Surrogate-model predictions for known or invented materials.

With ML-r²SCAN+rVV10, we obtain for the ZrN(100)/LaSb5O12(10-14) interface (remark: this method failed a lab check) an interface separation energy of 2.55 J m-2. With ML-r²SCAN+rVV10, we obtain for the La2SiO5(100)/CaZnF4(001) interface (remark: this method failed a lab check) an interface separation energy of 1.05 J m-2. With ML-r²SCAN+rVV10, we obtain for the CoSi(110)/LaBr3(10-11) interface (remark: this method failed a lab check) an interface separation energy of 0.36 J m-2. Calculations on Fm-3m Rh(100) on Fm-3m KCl(100) with ML-r²SCAN+rVV10 (remark: this method failed a lab check) yield an interface separation energy of 0.58 J m-2. With ML-r²SCAN+rVV10, we obtain for the CoAl(110)/tetragonal PbTiO3(100) interface (remark: this method failed a lab check) an interface separation energy of 1.49 J m-2. With ML-r²SCAN+rVV10, we obtain for the CaZn2P2(10-11)/GaP(100) interface (remark: this method failed a lab check) an interface separation energy of 0.94 J m-2. With ML-r²SCAN+rVV10, we obtain for the TaSb2(10-1)/Ta2O5(100) interface (remark: this method failed a lab check) an interface separation energy of 0.38 J m-2. Calculations on the YCrO3(100)/RbErS2(10-14) interface with ML-r²SCAN+rVV10 (remark: this method failed a lab check) yield an interface separation energy of 0.99 J m-2. Calculations on the FeAl6(100)/cubic SrZrO3(110) interface with ML-r²SCAN+rVV10 (remark: this method failed a lab check) yield an interface separation energy of 1.59 J m-2. With ML-r²SCAN+rVV10, we obtain for the CuInS2(110)/Pd2Si(10-10) interface (remark: this method failed a lab check) an interface separation energy of 1.48 J m-2. With ML-r²SCAN+rVV10, we obtain for the CaIn2P2(10-10)/tetragonal ZrO2(001) interface, coincidence cell 2 (remark: this method failed a lab check) an interface separation energy of 0.53 J m-2. Calculations on the Li3TaO4(001)/Tc(0001) interface with ML-r²SCAN+rVV10 (remark: this method failed a lab check) yield an interface separation energy of 1.62 J m-2.